Estimates for ideal, clean interfaces

When rhombohedral KPrTe2(0001) with a hexagonal ZrB2(10-11) overlayer is calculated with ML-predicted r²SCAN+rVV10 (remark: this method failed a lab check: work of separation), the work of interfacial separation is 0.45 J/m².
When Fm-3m LuS(100) on I4/mmm Ba2HfS4(001) is calculated with ML-predicted r²SCAN+rVV10 (remark: this method failed a lab check: work of separation), the work of interfacial separation is 0.81 J/m².
When olivine-type Ca2GeO4(100) with a bcc W(110) overlayer is calculated with ML-predicted r²SCAN+rVV10 (remark: this method failed a lab check: work of separation), the work of interfacial separation is 0.96 J/m².